Machine-learning estimates, not calculations

According to ML-HSE06, a nearest-neighbor pair of an extra, interstitial potassium atom and substitutional tungsten on the hafnium sublattice in monoclinic HfO2 has a binding energy (attraction positive) for W_Hf(+2) + K_i(+1) → W_Hf–K_i(+3) of -0.19 eV.
According to ML-estimated HSE06, the Li_Al-H_i complex in corundum (Al2O3) has a binding energy for Li_Al(0) + H_i(+1) → Li_Al–H_i(+1) of 1.12 eV.
At the ML-HSE06 level, a Fe interstitial beside Al at a Zr site in monoclinic ZrO2 (P21/c) shows a binding energy associated with Al_Zr(-1) + Fe_i(+2) → Al_Zr–Fe_i(+1) of 1.4 eV.
At the ML-predicted HSE06 level, the Se_O-Sr_Si complex in alpha-quartz SiO2 (P3221) shows a stabilization energy of the pair in Se_O(0) + Sr_Si(-1) → Se_O–Sr_Si(-1) of 2.39 eV.